Machine-learning estimates, not calculations

At the ML-r2SCAN+rVV10 level, the cubic CdSe(100)/Sr3As4(110) interface shows a work of separation of 0.82 J/m².
According to ML-r2SCAN+rVV10, Fm-3m Rh2P(111) on P3121 BiPO4(0001) (remark: this method failed a lab check: work of separation) has a work of separation of 0.94 J/m².